These calculated values have been blurred a little, so none is exact

crystalline InGaZnO4, with Ga and Zn ordered in rows, single Sn atom replacing Ga directly beside a vacancy left by a missing Zn atom by approximate HSE06 -> binding energy (positive if they attract) (Sn_Ga(+1) + v_Zn(-2) → Sn_Ga–v_Zn(-1)) 0.93 eV
HfO2 in Pca21, Sr_Hf-V_O complex by approximate HSE06 -> binding energy for E_F pinned at the conduction band's bottom 0.35 eV
monoclinic ZrO2, extra H atom between lattice sites adjacent to a single Mg atom replacing Zr by approximate HSE06 -> binding energy with pair and constituents neutral 3.52 eV
rhombohedral LaAlO3 in R-3c, calcium substituting for lanthanum next to a lanthanum vacancy by approximate HSE06 (remark: the host may rearrange around Ca_La–v_La(0)) -> binding energy for all-neutral constituents 1.75 eV